Output of a DFT surrogate for possibly hypothetical materials (not first-principles results).

[ML-DFT-r2SCAN] crystalline Zr3WN4 on amorphous HfO2 (remark: a learned potential made the glass; this method failed a lab check): metal gate effective work function = 3.9 eV
[ML-DFT-r2SCAN] rhombohedral ordered Ba₀.₅Sr₀.₅Sn₃ (R3̄m): formation energy = -0.4 eV atom⁻¹